At the ML-r2SCAN level, LiBO2 [Pna21] shows an effective mass of electrons along the crystallographic c axis of 0.60 m_e.

According to ML-r2SCAN, La3MoAs8WO24 [Cmm2, No. 35] has an effective mass of electrons along the crystallographic c axis of 7.1 m_e.

At the ML-r2SCAN level, Y3Ge6N11 [P4bm, No. 100] shows an effective mass of electrons along the crystallographic c axis of 0.72 m_e.

According to ML-r2SCAN, PbMg2Zr2O7 [I4/mmm] has an effective mass of electrons along the crystallographic c axis of 3.2 m_e.

At the ML-r2SCAN+U level, Cs2KMo3F12 [R-3m] shows an effective mass of electrons along the crystallographic c axis of 1.23 m_e.

According to ML-r2SCAN, CeThS4 [P21, No. 4] has an effective mass of electrons along the crystallographic c axis of 14.1 m_e.

According to ML-r2SCAN+rVV10, Rb2K2ZnBi2 [C2/c, No. 15] has an effective mass of electrons along the crystallographic c axis of 0.173 m_e.

According to ML-r2SCAN, K7HfZn16B7O32 [P21, No. 4] has an effective mass of electrons along the crystallographic c axis of 0.48 m_e.